Estimates from a network trained on simulations (not first-principles results):

[ML-r2SCAN] Ag in Fm-3m, dilute Mg solute: solution energy referenced to the solute's elemental chemical potential = -0.55 eV
[ML-r2SCAN+rVV10 with HSE06 band edges] film of rhombohedral RbLaO₂(0001) on CdSb-type ZnAs(001): barrier height for holes going from the film to the substrate = 0.13 eV
[ML-r2SCAN+rVV10] KNbTlCl6 in R3: electron band mass = 6.3 m0
[ML-r2SCAN+rVV10 with HSE06 band edges] film of cubic AlP(110) on cubic KTaO₃(100): barrier height for holes going from the film to the substrate = 2.59 eV
[ML-r2SCAN] V₄GaNb₃O₁₂ in No. 148, neutral O vacancy, at the O-rich extreme: E_form = 5.24 eV
[ML-r2SCAN] Tb2OSe2 in P21/c: electron band mass = 2.20 m0
[ML-r2SCAN with HSE06 band edges] beryllium carbide (Be₂C) in No. 225, Al on the C site (remark: further charges may be stable): (0/-1) level relative to the valence band maximum = 1.38 eV
[ML-r2SCAN with HSE06 band edges] AgScSe2 in P-3m1, N on Se's site, in the growth that favours it most (remark: further charges may be stable): formation energy with the Fermi level at midgap = 1.80 eV
[ML-r2SCAN+rVV10] cubic Ir(100)/cubic Mg₂Ge(110) interface (remark: this method failed a lab check): work of separation W_sep = 3.84 J/m2
[ML-r2SCAN+U] NdCu₃Y₄O₁₂ in No. 204 (remark: without LO-TO splitting): highest-frequency Γ mode without LO–TO splitting = 648 cm^-1
[ML-r2SCAN+rVV10] I4/mmm Pt2Si(101) on R-3m TlBiTe2(01-12), fit 3 (remark: this method failed a lab check): work of separation W_sep = 1.15 J/m2
[ML-HSE06 + spin-orbit coupling] In₀.₁₈₇₅Al₀.₈₁₂₅As₀.₆₈₇₅P₀.₃₁₂₅/AlAsP (P fraction 0.4375) heterojunction on GaAs(001) (remark: this method failed a lab check): barrier height for holes going from the first layer to the second layer = 0.16 eV
[ML-r2SCAN] K2AgVO4 in Fddd, (012) surface: surface energy γ = 0.39 J/m2
[ML-r2SCAN] Y4Mg6IrSn6 in Im-3m, (211) surface: surface energy γ = 0.96 J/m2
[ML-HSE06] Tl₈BaCaTe₆ in No. 87: estimated bandgap = 0.94 eV
[ML-r2SCAN] TbY3Mn2Ir in P2/m, (001) surface: surface energy γ = 1.06 J/m2